ML estimates (not calculations)

At the ML-r²SCAN + spin-orbit coupling level, rubidium strontium lanthanum fluoride (RbSrLaF6) (space group P-31c) shows an energy separation of the spin-split conduction bands of 0.0 meV.